* Zr2OsAl3 (P6_3/mmc): ML-DFT (r2SCAN) interband ε2 (1 eV) 32
* Hf3ScTiAs5Ru (P-1): ML-DFT (r2SCAN) interband ε2 (1 eV) 28
* La5Pd6Ga (Immm): ML-DFT (r2SCAN) interband ε2 (1 eV) 30
* Ba2MgZr (P4/mmm): ML-DFT (r2SCAN) interband ε2 (1 eV) 30
* CrCoPd6 (P4/mmm): ML-DFT (r2SCAN) interband ε2 (1 eV) 47
* Ti3YTe4 (C2/m): ML-DFT (r2SCAN) interband ε2 (1 eV) 18
* Ti4AuInS2 (P-6m2): ML-DFT (r2SCAN) interband ε2 (1 eV) 41
* LiCo (I4_1/amd): ML-DFT (r2SCAN) interband ε2 (1 eV) 23